Neural-network predictions

| crystal | symmetry | method | average sound speed v_avg [km s⁻¹] |
|---|---|---|---|
| Sc12Ti6Zn | No. 204 | ML-r²SCAN | 3.30 |
| Pt12Si5 | P4/n | ML-r²SCAN | 1.90 |
| Ba2Al3InAgPd3 | No. 115 | ML-r²SCAN | 1.76 |
| Fr2La6TeAu2O16 | P2 | ML-r²SCAN | 2.35 |
| Al3Zr2Mn2 | C2/m | ML-r²SCAN | 4.08 |
| TiMn15Cr2RuO22 | No. 8 | ML-r²SCAN+U | 3.53 |
| Mg14InGa | No. 123 | ML-r²SCAN | 3.31 |
| BiTaF10 | No. 2 | ML-r²SCAN+rVV10 | 1.66 |
| CeIn2Ge3Pd10 | No. 63 | ML-r²SCAN | 2.21 |
| Ti4V3Fe5 | No. 38 | ML-r²SCAN | 3.88 |
| Sc2Ir5As4 | C2/m | ML-r²SCAN | 2.52 |
| Zr5Pr3N | No. 193 | ML-r²SCAN | 2.66 |
| ZrAg2MoP4Ir2 | No. 129 | ML-r²SCAN | 2.79 |
| BaLaGa2Pd2 | No. 99 | ML-r²SCAN | 1.56 |
| Sr4InSn3 | No. 194 | ML-r²SCAN | 2.31 |
| Ti5As4Ga | No. 123 | ML-r²SCAN | 3.75 |
| beta-NiUO4 | - | ML-r²SCAN+U | 3.06 |
| Rb3Sr2BiO6 | No. 70 | ML-r²SCAN | 2.76 |
| LiAl6Ni8Au | No. 8 | ML-r²SCAN | 3.31 |
| ZnMnF4 | No. 14 | ML-r²SCAN+U | 3.08 |
| Ca2Au3P5 | No. 36 | ML-r²SCAN | 2.29 |
| Zn5CrRh6 | No. 71 | ML-r²SCAN | 3.16 |
| TaRhIrAl | No. 119 | ML-r²SCAN | 2.99 |
| Cd3Ni2Ag4Pb3Se12 | No. 1 | ML-r²SCAN+rVV10 | 1.50 |